1. HgBe2Se3 (Cc), Li on Be's site, in the growth that favours it most: ML-r²SCAN+rVV10 with HSE06 band edges (remark: further charges may be stable) formation energy at the VBM for charge state 0 1.12 eV
2. Ti₄MnRhAl₂ (P4/mmm): ML-DFT-r2SCAN modulus of elasticity in tension 186 GPa
3. Te2AuZn9 (P4/mmm): ML-DFT-r2SCAN average sound speed v_avg 1.66 km s⁻¹
4. Sr₄Mg₈Ga₂Cu₇Pd₂ (R-3m): ML-DFT-r2SCAN N(EF) 0.445 per eV per atom